Estimated by a model fitted to DFT

ML-predicted r²SCAN+rVV10 predicts that an orthorhombic Ni₂Ge(101)/tetragonal Y₂BiO₂(103) junction has a work of separation W_sep of 1.72 J/m^2.
ML-predicted r²SCAN+rVV10 predicts that an α-B₆O(101̄1)/hexagonal MgTe(101̄0) junction has a work of separation W_sep of 1.6 J/m^2.
ML-predicted r²SCAN+rVV10 gives a C15 YNi₂(110)/half-Heusler TaRuSb(110) junction (remark: this method failed a lab check: work of separation) a work of separation W_sep of 3.45 J/m^2.
ML-predicted r²SCAN+rVV10 gives Pnma PtSi(100) on R-3m RbDyO2(10-14) (remark: this method failed a lab check: work of separation) a work of separation W_sep of 1.65 J/m^2.